{"compound": "Sc4RuPt3", "space_group": "I4/mmm", "system": "(001) surface", "method": "ML-r2SCAN", "E_surf [J/m2]": 1.79}
{"compound": "MnMg₁₄Ge", "space_group": "P4/mmm", "system": "(201) facet", "method": "ML-RPBE", "E_surf [J/m2]": 0.55}
{"compound": "Ti₄C₂ON", "space_group": "R3̄m", "system": "(101̄7) facet", "method": "ML-r2SCAN", "E_surf [J/m2]": 1.84}
{"compound": "Cu3AlAs2", "space_group": "P-3m1", "system": "(01-12) surface", "method": "ML-r²SCAN+rVV10", "E_surf [J/m2]": 0.61}
{"compound": "Rb₄Hg₃ZnIn₂Al₂Te₁₂", "space_group": "C2/c", "system": "(201̄) facet", "method": "ML-r2SCAN", "E_surf [J/m2]": 0.21}
{"compound": "SrMn₂S₄", "space_group": "Fdd2", "system": "(010) facet", "method": "ML-r2SCAN", "E_surf [J/m2]": 0.51}
{"compound": "PdZn₈Ti₃O₁₆", "space_group": "P2", "system": "(010) facet", "method": "ML-r2SCAN", "E_surf [J/m2]": 1.31}
{"compound": "WOs₇", "space_group": "I4/mmm", "system": "(001) facet", "method": "ML-PBEsol", "E_surf [J/m2]": 3.57}
{"compound": "Ti2GeSi3", "space_group": "C2", "system": "(130) surface", "method": "ML-r2SCAN", "E_surf [J/m2]": 1.74}
{"compound": "Cs₃MgBe₃V₃S₁₀", "space_group": "R3̄", "system": "(022̄1) facet", "method": "ML-r2SCAN", "E_surf [J/m2]": 0.35}
{"compound": "LiAsN₂", "space_group": "I4̄2d", "system": "(101) facet", "method": "ML-r2SCAN", "E_surf [J/m2]": 1.78}
{"compound": "Ba2ZnSe3", "space_group": "Pnma", "system": "(001) surface", "method": "ML-r²SCAN+rVV10", "E_surf [J/m2]": 0.59}
{"compound": "CsIn(CO₃)₂", "space_group": "P6₃/m", "system": "(0001) facet", "method": "ML-r²SCAN+rVV10", "E_surf [J/m2]": 0.41}
{"compound": "LiSi₅C₅", "space_group": "P3m1", "system": "(0001) facet", "method": "ML-r2SCAN", "E_surf [J/m2]": 0.80}
{"compound": "Mg₂Ag₅Zn", "space_group": "Pbam", "system": "(100) facet", "method": "ML-r2SCAN", "E_surf [J/m2]": 1.00}
{"compound": "BaCu4Sn", "space_group": "Cmmm", "system": "(010) surface", "method": "ML-r2SCAN", "E_surf [J/m2]": 0.66}